Estimates for ideal, clean interfaces

Q: What does ML-predicted r2SCAN+rVV10 give for the PbTe(110) [Fm-3m]/FeSi(100) [P2_13] interface?
A: The work of separation per unit area is 1.5 J/m2.

Task: estimate the ML-predicted r2SCAN+rVV10 result for the NiSi2(110) [Fm-3m]/Ta3AlC2(0001) [P6_3/mmc] interface.
Answer: work of separation per unit area 4.1 J/m2

Task: estimate the ML-predicted r2SCAN+rVV10 result for Fm-3m Rh(100) on Fd-3m LaRh2(111).
Answer: work of separation per unit area 3.7 J/m2

Task: estimate the ML-predicted r2SCAN+rVV10 result for the HfB12(100) [Fm-3m]/HfO2(100) [Pca2_1] interface (remark: this method failed a lab check: work of separation).
Answer: work of separation per unit area 2.6 J/m2